Surrogate-model predictions

compound  theory  remark  work of separation [J/m²]
LaNi2(100) [Fd-3m] with a MoO2(100) [P42/mnm] overlayer  ML-predicted r²SCAN+rVV10  -  2.8
Pm-3m VTc(110) on Fm-3m BaTe(100)  ML-predicted r²SCAN+rVV10  this method failed a lab check: work of separation  1.35
CdAs2O6(10-10) [P-31m] with a NbN(100) [Fm-3m] overlayer  ML-predicted r²SCAN+rVV10  this method failed a lab check: work of separation  3.17
Pnma BaH2(100) on P63/mmc SrCuAs(10-12)  ML-predicted r²SCAN+rVV10  -  1.02
Ag2F(01-11) [P-3m1] with a BaNbO3(110) [Pm-3m] overlayer  ML-predicted r²SCAN+rVV10  -  2.03
Bi2O2S(021) [Pnnm] with a Co2MnAl(111) [Fm-3m] overlayer  ML-predicted r²SCAN+rVV10  this method failed a lab check: work of separation  2.11
Fm-3m PbSe(110) on C2/c Nb2O5(100)  ML-predicted r²SCAN+rVV10  -  0.44
ZrO2(111) [P21/c] with a CaUO4(01-12) [R-3m] overlayer  ML-predicted r²SCAN+rVV10  -  1.94
BP(111)B [F-43m] with a HfO2(101) [P42/nmc] overlayer  ML-predicted r²SCAN+rVV10  -  1.66
Fe(100) [Im-3m] with an Al(110) [Fm-3m] overlayer  ML-predicted r²SCAN+rVV10  -  4.58
ZnGa2O4(100) [Fd-3m] with a Ba3P4(110) [Fdd2] overlayer  ML-predicted r²SCAN+rVV10  -  1.66
BeO(11-20) [P63mc] with a Sr3GeO(010) [Pnma] overlayer  ML-predicted r²SCAN+rVV10  -  1.06
PbI2(0001) [P63mc] with a Ni3S2(21-31) [R32] overlayer  ML-predicted r²SCAN+rVV10  this method failed a lab check: work of separation  0.25
La(001) in contact with TiC(110) (rock salt structure)  ML-predicted r²SCAN+rVV10  this method has passed no lab check, and failed one on pairs that react  3.29
P6222 NbSi2(10-10) on Fm-3m Cu(110)  ML-predicted r²SCAN+rVV10  -  3.45
Ba2MgWO6(100) [Fm-3m] with a VN(100) [Fm-3m] overlayer  ML-predicted r²SCAN+rVV10  this method failed a lab check: work of separation  2.36
Rb2CaH4(001) [I4/mmm] with a LaRh2(111) [Fd-3m] overlayer  ML-predicted r²SCAN+rVV10  this method failed a lab check: work of separation  0.89
PrN(100) [Fm-3m] with a ZnTiO3(0001) [R-3] overlayer  ML-predicted r²SCAN+rVV10  -  1.46
Pr2O2Te(101) [I4/mmm] with a SnS(100) [Pnma] overlayer  ML-predicted r²SCAN+rVV10  -  0.58
ZnS(10-10) [P63mc] [4H polytype] with a LaSeF(0001) [P63/mmc] overlayer  ML-predicted r²SCAN+rVV10  -  0.69
Li(100) [Im-3m] with a Zn(0001) [P63/mmc] overlayer  ML-predicted r²SCAN+rVV10  -  1.32
R-3c Ni3C(10-14) on P-421m BaS3(001)  ML-predicted r²SCAN+rVV10  this method failed a lab check: work of separation  2.27
Cu(100) [Fm-3m] with a Ti2O(0001) [P-3m1] overlayer  ML-predicted r²SCAN+rVV10  -  4.23
Ti(0001) in contact with LiYF4(101) (scheelite structure)  ML-predicted r²SCAN+rVV10  this method failed a lab check: a work of adhesion's change between two substrates  1.01